Machine-learning estimates, not calculations

Calculations on CdTe(110) with a CdF2(111) overlayer with ML-estimated r2SCAN+rVV10 yield a work of separation W_sep of 0.3 J m-2.